Compound  Space group  System  Method  Remark  Result
LaTl$_{3}$Hg$_{3}$Te$_{7}$  Pnma  -  ML-r2SCAN  -  hole mass parallel to the c-axis 0.92 m0
Au$_{3}$Cu in contact with diamond (100)  -  -  ML-r²SCAN with HSE06 band edges  this method failed a lab check  E$_{F}$ − E$_{v}$ at the interface 0.94 eV
LaRh6Sn4  R3  -  ML-r2SCAN  -  crystal binding energy relative to isolated atoms 5.06 eV per atom
Sr$_{2}$Ca$_{3}$Bi$_{4}$  P2$_{1}$/c  -  ML-r²SCAN+rVV10  -  B/G 1.53
MnIr$_{2}$V$_{4}$  P$\bar{6}$m2  -  ML-r2SCAN  -  D$_{calc}$ 11.4 g cm⁻³
HfCo$_{5}$Ga$_{6}$  C2/m  -  ML-r2SCAN  -  magnitude of the spin polarization at the Fermi level 0.1 %
Ca$_{2}$Ni$_{4}$PdAl$_{3}$  P$\bar{4}$m2  -  ML-r2SCAN  -  ε$_{2}$ at 1 eV excluding the intraband (Drude) term 33.2
Ni2PtS4  Fd-3m  -  ML-r2SCAN  -  logarithmic volume derivative of the magnetic moment 6.47
TlPF$_{6}$ (thallium(I) hexafluorophosphate)  R$\bar{3}$  -  ML-r2SCAN  -  highest polar longitudinal optical phonon frequency 885 1/cm
K2NaLuP2  Ibam  P on K's site, in the growth that favours it most  ML-r²SCAN with HSE06 band edges  further charges may be stable  formation energy in the -1 charge state with the Fermi level at the valence band maximum 3.56 eV
Nb$_{3}$Ga$_{3}$Cu$_{24}$Ag$_{2}$  P4/mmm  -  ML-r2SCAN  -  reflectance at a wavelength of 650 nm 66.1 %
Te$_{2}$GeO$_{3}$  P$\bar{3}$m1  -  ML-r2SCAN  -  reflectance at a wavelength of 650 nm 56.5 %